Machine-learning estimates, not calculations

orthorhombic SrSn(111) deposited on hexagonal NiSb(10$\bar{1}$1) was studied in surrogate r2SCAN+rVV10, where its work per unit area to separate the interface into two free surfaces equals 1.85 J/m^2.
Within surrogate r2SCAN+rVV10, rhombohedral LaCuO$_{3}$(11$\bar{2}$0) deposited on cubic LaSb(100) is found to have a work per unit area to separate the interface into two free surfaces of 2.2 J/m^2.
CuPd(110) on CaTiO3(001) (orthorhombic perovskite structure) was studied in surrogate r2SCAN+rVV10 (remark: this method failed a lab check: a work of adhesion's change between two substrates), where its reversible work per unit area to separate the interface into two free surfaces equals 1.17 J/m^2.
Fm-3m ScSe(100) on P63/mmc Zr(0001) was studied in surrogate r2SCAN+rVV10, where its work per unit area to separate the interface into two free surfaces equals 2.16 J/m^2.
L12 NbIr$_{3}$(110) deposited on hexagonal C(0001) was studied in surrogate r2SCAN+rVV10, where its work per unit area to separate the interface into two free surfaces equals 0.99 J/m^2.
fcc Au(111) deposited on orthorhombic Bi$_{2}$GeO$_{5}$(100) was studied in surrogate r2SCAN+rVV10 (remark: this method failed a lab check: work of separation), where its work per unit area to separate the interface into two free surfaces equals 0.68 J/m^2.
Within surrogate r2SCAN+rVV10, cubic ThN(100) deposited on monoclinic Sr$_{2}$Ru$_{3}$O$_{10}$(10$\bar{1}$) is found to have a work per unit area to separate the interface into two free surfaces of 5.33 J/m^2.
cubic AuZn(100) deposited on B2 TiTc(111) was studied in surrogate r2SCAN+rVV10, where its work per unit area to separate the interface into two free surfaces equals 3.66 J/m^2.
Within surrogate r2SCAN+rVV10, Au(001) on Pd2Si(10−11) (Fe2P structure) (remark: this method has passed no lab check, and failed one on pairs that react) is found to have a reversible work per unit area to separate the interface into two free surfaces of 2.49 J/m^2.
P63/mmc Ti3SiC2(0001) on Pca21 ZrO2(110) was studied in surrogate r2SCAN+rVV10 (remark: this method failed a lab check: work of separation), where its work per unit area to separate the interface into two free surfaces equals 2.83 J/m^2.
Within surrogate r2SCAN+rVV10, β-W(111) deposited on hexagonal Mg(10$\bar{1}$1) is found to have a work per unit area to separate the interface into two free surfaces of 3.24 J/m^2.
Within surrogate r2SCAN+rVV10, cubic ScPd$_{3}$(110) deposited on orthorhombic Nb$_{3}$B$_{4}$(001) is found to have a work per unit area to separate the interface into two free surfaces of 3.99 J/m^2.
Within surrogate r2SCAN+rVV10, cubic VH$_{2}$(111) deposited on monoclinic MnPS$_{3}$(001) (remark: this method failed a lab check: work of separation) is found to have a work per unit area to separate the interface into two free surfaces of 0.44 J/m^2.
Within surrogate r2SCAN+rVV10, orthorhombic ZrSi(010) deposited on cubic RbAu(100) (remark: this method failed a lab check: work of separation) is found to have a work per unit area to separate the interface into two free surfaces of 1.12 J/m^2.
Within surrogate r2SCAN+rVV10, cubic Rb$_{2}$TeCl$_{6}$(110) deposited on Ruddlesden-Popper Ba$_{2}$ZrS$_{4}$(001) is found to have a work per unit area to separate the interface into two free surfaces of 0.23 J/m^2.
cubic PdCu$_{3}$(111) deposited on monoclinic La$_{2}$Si$_{2}$O$_{7}$(001) was studied in surrogate r2SCAN+rVV10 (remark: this method failed a lab check: work of separation), where its work per unit area to separate the interface into two free surfaces equals 1.04 J/m^2.
Within surrogate r2SCAN+rVV10, P-6m2 MoP(0001) on Pm-3n W(110) is found to have a work per unit area to separate the interface into two free surfaces of 5.3 J/m^2.
Within surrogate r2SCAN+rVV10, orthorhombic Ni$_{3}$B(010) deposited on MAX-phase Ti$_{2}$AlN(0001) is found to have a work per unit area to separate the interface into two free surfaces of 5.68 J/m^2.
Within surrogate r2SCAN+rVV10, orthorhombic YSi(111) deposited on bcc Mo(110) is found to have a work per unit area to separate the interface into two free surfaces of 3.37 J/m^2.
Within surrogate r2SCAN+rVV10, Fm-3m Rb2S(110) on I-42d CuBSe2(101) is found to have a work per unit area to separate the interface into two free surfaces of 0.84 J/m^2.
monoclinic Nb$_{2}$Se(100) deposited on tetragonal PdS(110) was studied in surrogate r2SCAN+rVV10 (remark: this method failed a lab check: work of separation), where its work per unit area to separate the interface into two free surfaces equals 2.25 J/m^2.
Within surrogate r2SCAN+rVV10, rhombohedral Bi$_{4}$Se$_{3}$(0001) deposited on orthorhombic GeS(001) (remark: this method failed a lab check: work of separation) is found to have a work per unit area to separate the interface into two free surfaces of 0.29 J/m^2.
marcasite-type CuSe$_{2}$(001) deposited on orthorhombic AlGaN$_{2}$(110) [wurtzite (10-10)] was studied in surrogate r2SCAN+rVV10 (remark: this method failed a lab check: work of separation), where its work per unit area to separate the interface into two free surfaces equals 1.34 J/m^2.
Within surrogate r2SCAN+rVV10, C15 HfMo$_{2}$(100) deposited on tetragonal ZrO$_{2}$(100) (remark: this method failed a lab check: work of separation) is found to have a work per unit area to separate the interface into two free surfaces of 2.51 J/m^2.